Values estimated by a neural network for possibly hypothetical materials.

| Formula | Symmetry | Case | Functional | Remark | Result |
|---|---|---|---|---|---|
| ordered Mg0.25Hg0.75S | P-43m, No. 215 | - | ML-r2SCAN | - | G 15.5 GPa |
| C38H30N2Te2 | P-1, No. 2 | - | ML-r2SCAN+rVV10 | - | effective mass of a hole (m*_h) 6.5 mₑ |
| InGaAs (18.75% In)/In0.25Al0.75As0.5625Sb0.4375 heterojunction, coherently strained to (001)-oriented GaAs | - | - | ML-HSE06 + SOC | this method failed a lab check | conduction-band edge of In0.25Al0.75As0.5625Sb0.4375 above that of In0.1875Ga0.8125As 0.29 eV |
| (0001) Mg2Bi2SeS4 surface | P-3m1, No. 164 | from the bulk band edges | ML-r2SCAN+rVV10 | - | valence band maximum below the vacuum level 6.20 eV |
| I4_1/a CaWO4(001)/P4_2/mnm MgSb2O6(100) heterointerface | - | - | ML-r2SCAN+rVV10 with HSE06 band edges | - | valence-band edge of CaWO4 above that of MgSb2O6 0.05 eV |
| ordered Mg0.2Zn0.8Se | P3m1, No. 156 | - | ML-r2SCAN | - | average electron effective mass 0.153 mₑ |
| ordered Cd0.375Zn0.625Br2 | C2, No. 5 | - | ML-r2SCAN+D4 | - | formation enthalpy -1.00 eV per atom |
| V5InB6PS2 | P3m1, No. 156 | - | ML-r2SCAN | without LO-TO splitting | highest phonon wavenumber at q = 0 (without LO–TO splitting) 824 cm⁻¹ |
| ScAsO4 | I4_1/amd, No. 141 | temp. 300 K | ML-r2SCAN | - | κ_lat without phonon-isotope scattering 9.6 W/m·K |
| PdTe2 contact to 1L MoSi2N4 | - | - | ML-r2SCAN+rVV10 with HSE06 band edges | this method failed a lab check | electron Schottky barrier 1.09 eV |
| Ni(111) on Al2SiO5(101) (andalusite structure) | - | - | ML-r2SCAN+rVV10 with HSE06 band edges | - | electron Schottky barrier 2.99 eV |
| Cu | Fm-3m | dilute La solute | ML-r2SCAN | - | solution energy referenced to the solute's elemental chemical potential 2.32 eV |
| AlGaSb2(001) with a Pd2Ga overlayer | - | - | ML-r2SCAN | - | interface energy 0.40 J m⁻² |
| NaBi4Mg2O4F9 | Cc | - | ML-r2SCAN | - | average electron effective mass 0.72 mₑ |
| Sn | I4_1/amd, No. 141 | dilute Ag solute | ML-r2SCAN | - | solution energy referenced to the solute's elemental chemical potential 0.42 eV |
| interface between Ir(001) and Ti-terminated 312 MAX-type Ti3AlC2(0001) | - | - | ML-r2SCAN+rVV10 | this method failed a lab check | W_sep 6.53 J m⁻² |
| CaLu2HfSe6 | Cmcm, No. 63 | vacant lutetium site (VLu) | ML-DD-RSH-CAM | further charges may be stable | (0/−1) acceptor level above the valence band 0.44 eV |
| CsTaF6 | R-3 | - | ML-r2SCAN+rVV10 | - | effective mass of a hole (m*_h) 24.9 mₑ |
| K3VCu6H23N2F5 | P-1, No. 2 | - | ML-r2SCAN+U | - | formation enthalpy -0.68 eV per atom |
| CaPr5Ge2Br9 | Cm, No. 8 | - | ML-r2SCAN | - | formation enthalpy -1.84 eV per atom |
| amorphous Si41Te59 (at.%) | - | - | ML-HSE06 | a learned potential made the glass | estimated band gap excluding tail states 1.78 eV |
| Pm-3m YPt3(110) contact to P4/nmm LaCuOS(001) | - | - | ML-r2SCAN+rVV10 with HSE06 band edges | this method failed a lab check | electron Schottky barrier 1.96 eV |
| F-43m ZnSe(110) on I-42d CuGaS2(110) | - | - | ML-r2SCAN+rVV10 with HSE06 band edges | - | valence-band edge of ZnSe above that of CuGaS2 -0.34 eV |
| amorphous WO3–K2O–ZrO2 (76.7 mol% WO3, 11.1 mol% K2O, 12.2 mol% ZrO2) | - | - | ML-r2SCAN | a learned potential made the glass | static relative permittivity 10.3 |